Typical ML-estimated modulus of elasticity of B₉NTi₂V₈: 513 gigapascals